A machine-learned model estimated all of the following values to approximate the stated functional; they are not calculations or measurements. Some random noise has been added.

The ML-estimated HSE06 number for the neutral-pair binding energy (positive when the pair is more stable than its separate neutral parts) of a pair of adjacent defects in SiGe, ordered as zinc blende (the real alloy is random) comprising Sn at a site normally held by Si and one Mg atom in place of a host Si atom is 0.37 eV.
The ML-estimated HSE06 prediction for the pair binding energy (neutral charge states, negative if unbound) of one Ag atom in an interstitial position and substitutional H on the Si site side by side in SiGe (F-43m) is about 2.8 eV.
This section concerns SiGe, ordered as zinc blende (the real alloy is random) with Bi substituting for Ge sitting right next to a vacant Si site, whose neutral-pair binding energy in ML-estimated HSE06 is 2.1 eV.
The binding energy of the added interstitial obtained with ML-estimated HSE06 for a vacancy whose nearest neighbours include three C in germanium after capturing the Pd interstitial (remark: all defects neutral) is 3.2 eV.
The value we adopt for the ML-estimated HSE06 pair binding strength (energy by which the neutral pair lies below its separate neutral constituents) of Ag at an interstitial site immediately neighbouring Al at a site normally held by Si in Si is about 1.9 eV.
Note that the ML-estimated HSE06 total neutral-cluster binding energy for a complex of one vacancy and three Sb on adjoining lattice sites in silicon is 4.80 eV.
In this work, the binding energy (cost of moving the two defects far apart, all species neutral) for the nearest-neighbour configuration of a single Li atom replacing Ge and a single In atom replacing Ge in SiGe (F-43m) at the ML-estimated HSE06 level is 1.6 eV.
